Properties predicted by machine learning for materials that may not exist (not simulated directly)

β-AlGaO3/β-AlIn0.25Ga0.75O3 on β-Al0.5Ga1.5O3(−201) / an ML model of a dielectric-dependent hybrid + SOC (remark: this method failed a lab check) / conduction band offset ΔEc (positive if lower in the first layer): -0.2 eV
amorphous La66Ti24Ge10 oxide / ML-r2SCAN+rVV10 (remark: a learned potential made the glass) / density (d): 5.7 g/cm^3